Within ML-r2SCAN+rVV10, Cs2MnSe2 (Ibam) is found to have a vibrational free energy (50 K) of 16.2 meV/atom. Within ML-r2SCAN+rVV10, Li2Ca4Al2Ga2As4Se7 (P2/m) is found to have a vibrational free energy (50 K) of 32.3 meV/atom. Pt2GaSe6 (C2/m) was studied in ML-r²SCAN, where its vibrational free energy (50 K) equals 28.3 meV/atom. Na3Ag3IrCl12 (P2/m) was studied in ML-r²SCAN, where its vibrational free energy (50 K) equals 26.8 meV/atom. Within ML-r2SCAN+rVV10, Co2MnTe3 (Imm2) is found to have a vibrational free energy (50 K) of 23.9 meV/atom. HfMnSi (P4/nmm) was studied in ML-r²SCAN, where its vibrational free energy (50 K) equals 41.3 meV/atom. Within ML-r2SCAN+U, strontium zinc silicate (P312) is found to have a vibrational free energy (50 K) of 76.8 meV/atom. In3BN4 (Cm) was studied in ML-r²SCAN, where its vibrational free energy (50 K) equals 76.7 meV/atom. SrCd3O4 (Pmmm) was studied in ML-r²SCAN, where its vibrational free energy (50 K) equals 41.2 meV/atom. YNb3O6 (P-1) was studied in ML-r²SCAN, where its vibrational free energy (50 K) equals 68.7 meV/atom. K3GaF6 (Fm-3m) was studied in ML-r2SCAN+rVV10, where its vibrational free energy (50 K) equals 41.5 meV/atom. Cs2LiGaF6 (P-3m1) was studied in ML-r²SCAN, where its vibrational free energy (50 K) equals 43.3 meV/atom. Fe2S3 (I41md) was studied in ML-r2SCAN+rVV10, where its vibrational free energy (50 K) equals 43.8 meV/atom. Within ML-r2SCAN+rVV10, BaCdTe2 (I-42d) is found to have a vibrational free energy (50 K) of 13.3 meV/atom. Within ML-r2SCAN+rVV10, ordered Ag3Ta0.5Nb0.5S4 (P-4m2) is found to have a vibrational free energy (50 K) of 32.8 meV/atom. Within ML-r²SCAN, indium oxyfluoride (P41212) is found to have a vibrational free energy (50 K) of 55.6 meV/atom. GaS4 (C2/c) was studied in ML-r2SCAN+rVV10, where its vibrational free energy (50 K) equals 42.9 meV/atom. NaHoSiO4 (Pnma) was studied in ML-r²SCAN, where its vibrational free energy (50 K) equals 75.3 meV/atom. Within ML-r²SCAN, titanium monotelluride (P4/nmm) is found to have a vibrational free energy (50 K) of 28.0 meV/atom. CaFeSn5Ge4Ir (Cmmm) was studied in ML-r²SCAN, where its vibrational free energy (50 K) equals 23.9 meV/atom. CsEuSnS4 (P-3m1) was studied in ML-r2SCAN+rVV10, where its vibrational free energy (50 K) equals 29.1 meV/atom. Within ML-r2SCAN+rVV10, C5H4BrNO (Pna21) is found to have a vibrational free energy (50 K) of 188.1 meV/atom. Within ML-r²SCAN, BaRh2 (P6/mmm) is found to have a vibrational free energy (50 K) of 18.5 meV/atom. Hf6MnH8PtN12O9 (P-1) was studied in ML-r2SCAN+rVV10, where its vibrational free energy (50 K) equals 133.1 meV/atom. LaCr2GaO8F2 (C2/m) was studied in ML-r²SCAN, where its vibrational free energy (50 K) equals 71.1 meV/atom. Within ML-r²SCAN, K2Rb6Ca3Pb3F20 (P21) is found to have a vibrational free energy (50 K) of 30.7 meV/atom. NaGaTe2 (I-42d) was studied in ML-r2SCAN+rVV10, where its vibrational free energy (50 K) equals 21.1 meV/atom. Within ML-r²SCAN, Sr4Sn3O10 (I4/mmm) is found to have a vibrational free energy (50 K) of 55.1 meV/atom. rubidium ferrite (C2/m) was studied in ML-r2SCAN+U, where its vibrational free energy (50 K) equals 51.9 meV/atom. Within ML-r²SCAN, Tl6ZrF12 (R-3) is found to have a vibrational free energy (50 K) of 28.5 meV/atom. Within ML-r²SCAN, Na3Mg8Zr3IrO18 (R-3m) is found to have a vibrational free energy (50 K) of 66.9 meV/atom. KTi3C2O2 (R-3m) was studied in ML-r²SCAN, where its vibrational free energy (50 K) equals 70.4 meV/atom.